Estimates for ideal, clean interfaces

According to ML-r2SCAN+rVV10, Fm-3m Au(111) on P213 CoSi(110) has a work of separation of 2.4 J/m².